Machine-learning estimates for possibly hypothetical materials:

Task: estimate the ML-r2SCAN shifted to the HSE06 gap result for KHg2(SO4)2(OH)2 in C2/m.
Answer: ideal solar cell efficiency for a 0.5 μm thick absorber with direct absorption only 6.8 %